Machine-learning estimates, not calculations

{"formula": "3C-SiC", "sg": "F-43m", "case": "Be on Si's site next to N on C's site", "xc": "ML-HSE06 hybrid DFT", "remark": "shallow levels aren't counted", "(0/-) thermodynamic transition level above the valence band edge [eV]": 0.6}